compound	symmetry	system	functional	remark	result
orthorhombic tripotassium tetrathiovanadate	No. 62	-	ML-r2SCAN	-	shear modulus 9.8 GPa
amorphous B–Mg–O–N (25.6 at.% B, 21.8 at.% Mg, 37.3 at.% O and 15.3 at.% N)	-	-	ML-r2SCAN	a learned potential made the glass	static dielectric constant 7.47
cubic ordered In0.25Al0.75As	No. 215	magnesium atom occupying an indium lattice site (MgIn), growth conditions most conducive to defect formation	ML-r²SCAN with HSE06 band edges	further charges may be stable	formation energy with Fermi level in mid gap 0.17 eV
PtF4(100) (Fdd2)/Bi2Se3(0001) (R-3m) interface	-	-	ML-r²SCAN+rVV10 with HSE06 band edges	-	valence offset (film less substrate) -2.11 eV
tetragonal CsK2Mn2F7 (cesium potassium manganese fluoride)	No. 139	-	ML-r²SCAN+U and HSE06	-	electronic permittivity 2.17
monoclinic Ag2ZnGeSeS3	No. 8	-	ML-GW (G₀W₀@HSE06)	-	predicted band gap 1.80 eV
amorphous SiO2/HfO2 with an oxide layer of 75% Tb and 25% Nb	-	-	ML-r2SCAN	a learned potential made the glass; this method failed a lab check; the HfO2 is largely crystalline	threshold shift -0.285 V
ZnTe(110) (F-43m)/BeSe(110) (F-43m) interface	-	-	ML-r²SCAN+rVV10 with HSE06 band edges	-	valence offset (film less substrate) 0.91 eV
NiP/GaN(10-10)	-	-	ML-r²SCAN with HSE06 band edges	this method failed a lab check	electron barrier 0.81 eV
Cd3MnTe4	I-42m	-	ML-HSE06	-	predicted band gap 1.98 eV
LaTe(100) (Fm-3m) covered by Si3Ge(110) (P-4m2) [diamond structure (100)]	-	-	ML-r²SCAN+rVV10	this method failed a lab check	work of separation 1.54 J/m²
amorphous WNi (atomic ratio W:Ni = 69:31)	-	-	ML-r2SCAN	a learned potential made the glass; the modulus is about 15% above a fully relaxed glass's	Young's modulus 206 GPa
tetragonal Ca2YMg3 intermetallic	No. 123	(110) slab	ML-LDA	-	surface energy 0.82 J/m²
monoclinic Ba2YAl6Ge2B	No. 10	neutral missing barium atom (VBa), at the Ba-rich extreme	ML-r2SCAN	-	formation energy 2.80 eV
orthorhombic Sr3O2(AsO4)	No. 36	-	ML-r2SCAN	-	mean electron effective mass 4.7 electron masses
BiMgS2Br	C2/m	-	ML-r²SCAN and PBEsol+U	-	electronic permittivity 6.91
tetragonal Sn2SiO4	No. 135	-	ML-r²SCAN+rVV10	-	formation energy -2.04 eV per atom
(101)-oriented tetragonal CuB3As2Te2 surface	No. 115	-	ML-r2SCAN	-	adsorption energy of OH by r2SCAN -0.90 eV
(010)-oriented monoclinic KRbMn5GeBr14 surface	No. 15	-	ML-RPBE	-	adsorption energy of N by RPBE 2.18 eV
amorphous Ge23Si15Te62	-	-	an ML model of a learned potential	-	density 4.81 g/cm³
BaNiPtGa	R3m	-	ML-r2SCAN	-	bulk modulus 72 GPa
(101)-oriented triclinic ordered Ge0.0625Si0.9375 surface	No. 2	from the bulk band edges	ML-r2SCAN	-	ionization potential 5.05 eV
rhombohedral RbTlCl3 (rubidium thallium chloride)	No. 148	temperature: 300 K	ML-r²SCAN+rVV10	-	isotopically pure lattice thermal conductivity 0.36 W/(m K)
In4O(AsO4)2	P21/c	-	ML-r²SCAN+U	-	predicted band gap 2.54 eV